Estimated by a model fitted to DFT

We ran ML-predicted r²SCAN+rVV10 on TaO2(110) covered by Pd(100) and found that its work of separation is 2.1 J/m².
When Nb3B2(111) covered by LiPd(10-10) is calculated with ML-predicted r²SCAN+rVV10, the work of separation is 3.5 J/m².
We ran ML-predicted r²SCAN+rVV10 on SrS(100) covered by FeAl3Si2(100) (remark: this method failed a lab check: work of separation) and found that its work of separation is 0.6 J/m².
When Al(100) covered by CrB(021) is calculated with ML-predicted r²SCAN+rVV10, the work of separation is 4.5 J/m².
When K3P(0001) covered by V3Ge(111) is calculated with ML-predicted r²SCAN+rVV10 (remark: this method failed a lab check: work of separation), the work of separation is 0.9 J/m².
We ran ML-predicted r²SCAN+rVV10 on CdTe(111)B covered by Ta5B6(010) (remark: this method failed a lab check: work of separation) and found that its work of separation is 1 J/m².
When V3Si(110) covered by Ru(10-10) is calculated with ML-predicted r²SCAN+rVV10, the work of separation is 5.7 J/m².
When TaN(10-10) (P-62m) covered by TaNi2(001) is calculated with ML-predicted r²SCAN+rVV10, the work of separation is 3.9 J/m².
When TlErS2(0001) covered by Ti3SiC2(0001) is calculated with ML-predicted r²SCAN+rVV10 (remark: this method failed a lab check: work of separation), the work of separation is 1.5 J/m².
We ran ML-predicted r²SCAN+rVV10 on P-3m1 SrZn2P2(0001) on P-3m1 SrMg2Bi2(0001) and found that its work of separation is 0.9 J/m².
We ran ML-predicted r²SCAN+rVV10 on Mo3Ga(111) covered by Nb3Se4(11-20) and found that its work of separation is 2.3 J/m².
When Os(10-11) covered by WSi2(101) is calculated with ML-predicted r²SCAN+rVV10, the work of separation is 5.3 J/m².
When TaMoN(001) covered by CuTe(001) is calculated with ML-predicted r²SCAN+rVV10, the work of separation is 1.1 J/m².
When Im-3m Mo(110) on C2/m Nb6C5(11-1) is calculated with ML-predicted r²SCAN+rVV10, the work of separation is 4.1 J/m².
We ran ML-predicted r²SCAN+rVV10 on a film of W(110) on SnO2-terminated BaSnO3(001) (remark: this method failed a lab check: a work of adhesion's change between two substrates) and found that its work of separation is 2.6 J/m².
When 1T'-MoTe2(001) covered by CuAl(11-2) is calculated with ML-predicted r²SCAN+rVV10, the work of separation is 0.8 J/m².
When KNdTe2(0001) covered by InSbS3(001) is calculated with ML-predicted r²SCAN+rVV10, the work of separation is 0.5 J/m².
We ran ML-predicted r²SCAN+rVV10 on InGaSb2(001) [zincblende (100)] covered by KZnF3(100) and found that its work of separation is 0.6 J/m².
When P6/mmm ZrB2(11-20) on Cmcm BaPd(111) is calculated with ML-predicted r²SCAN+rVV10, the work of separation is 2.2 J/m².
We ran ML-predicted r²SCAN+rVV10 on Er2O2Se(0001) covered by Pd3P2S8(0001) and found that its work of separation is 0.2 J/m².
When P3121 Te(10-10) on P42/mnm MgF2(100) is calculated with ML-predicted r²SCAN+rVV10, the work of separation is 0.3 J/m².
When BeTe(110) covered by ZnO(11-20) is calculated with ML-predicted r²SCAN+rVV10, the work of separation is 1 J/m².
When HfW2(110) covered by Ti3O(10-11) is calculated with ML-predicted r²SCAN+rVV10, the work of separation is 4.9 J/m².
We ran ML-predicted r²SCAN+rVV10 on SrBi2O4(100) covered by RbTmS2(10-14) and found that its work of separation is 0.4 J/m².